A fitted model's guesses for possibly hypothetical materials:

- MgTiIn2 in P4/mmm: ML-r2SCAN+rVV10 B0 75 GPa
- trigonal BaRuI6 in No. 162, 300 K: ML-r2SCAN+rVV10 κL (isotopically pure) 0.42 W/m·K
- tetragonal ScAl3N4 in No. 121, migration of the Al vacancy, ion charge: 2, path: the easiest: ML-r2SCAN on a learned potential's paths migration energy 2.03 eV
- ZrAuIn in F-43m, Mg on In's site, in the growth that favours it most: ML-r2SCAN with HSE06 band edges (remark: further charges may be stable) E_form (EF at midgap) 0.83 eV
- monoclinic Mg2V2O7 in No. 12, neutral vanadium vacancy, V-rich conditions: ML-r²SCAN defect formation enthalpy ΔHf 12.19 eV
- Sr2Al2Ga2Se5S3 in Pbcm: ML-r2SCAN+rVV10 average lattice thermal conductivity κL at room temperature without isotope scattering (Boltzmann transport equation, r2SCAN) 1.21 W/m·K
- orthorhombic CsAgS4 in No. 19: ML-r2SCAN and r2SCAN+rVV10 static k value 7.1
- monoclinic Ca2LuBiO6 in No. 14: ML-r²SCAN CBM effective mass 0.70 m₀